{"compound": "ordered Na2Cd5.5Hg5.5Se10O2", "space_group": "I-4", "method": "ML-r2SCAN+rVV10", "predicted band gap [eV]": 0.1}
{"compound": "europium disilicide/silicon (111) contact, with Al segregated at the interface", "method": "ML-r2SCAN with HSE06 band edges", "remark": "this method failed a lab check", "electron barrier [eV]": 0.6}
{"compound": "GeNbTe4", "space_group": "Cmc21", "method": "ML-HSE06", "predicted band gap [eV]": 0.1}
{"compound": "NiGe(SiO3)2", "space_group": "Pc", "method": "ML-r²SCAN", "formation energy [eV per atom]": -2.2}
{"compound": "MgNbGa4O", "space_group": "Pmmn", "system": "neutral v_O center, O-rich conditions", "method": "ML-r²SCAN", "formation energy [eV]": 4.8}
{"compound": "amorphous TiO2–Ta2O5–CaO–Y2O3 (84.9 mol% TiO2, 4.8 mol% Ta2O5, 7.5 mol% CaO, 2.7 mol% Y2O3)", "method": "ML-r2SCAN with HSE06's shift", "remark": "a learned potential made the glass; this method failed a lab check", "predicted Tauc gap [eV]": 4.1}
{"compound": "Cu3Se2Cl", "space_group": "Cc", "method": "ML-HSE06", "predicted band gap [eV]": 0.0}
{"compound": "Cr2TiO7", "space_group": "C2", "method": "ML-r2SCAN+U", "plasma frequency [eV]": 0.6}